# Learned estimates of DFT results for real and hypothetical materials (not first-principles results)

Formula; Symmetry; Case; Method; Formation energy E_f [eV]
Cu20Te7; R-3, rhombohedral; neutral tellurium vacancy defect, Te-rich; ML-r²SCAN; 1.57